{"formula": "cubic Ge(100) covered by orthorhombic Ag2O3(010)", "xc": "ML-r2SCAN+rVV10 with HSE06 band edges", "valence offset (film less substrate) [eV]": -1.56}
{"formula": "monoclinic Ac3Ra4KSiGe2Se11", "sg": "P21/c, #14", "xc": "ML-r2SCAN+rVV10", "formation energy [eV/atom]": -1.80}
{"formula": "orthorhombic HfSr2O3", "sg": "Immm, #71", "case": "(011) surface plane", "xc": "ML-r2SCAN", "surface energy [J/m2]": 0.78}
{"formula": "tetragonal BeBaTe2", "sg": "I-42d, #122", "case": "beryllium diffusion via vacancies, ion charge: 2, path: the easiest", "xc": "ML-r2SCAN+rVV10 on a learned potential's paths", "migration barrier [eV]": 1.18}